These calculated values have been blurred a little, so none is exact

Q: What does approximate DFT-HSE06 give for interstitial H next to interstitial O in HfO2 [Pca21]?
A: The transition level (-/3-) below E_c is 2.21 eV.